Surrogate-model predictions

Task: estimate the ML-estimated r2SCAN+rVV10 result for Pnma PdSi(101) on P4/mmm K2PdCl4(100) (remark: this method failed a lab check: work of separation).
Answer: work of separation 0.4 J/m²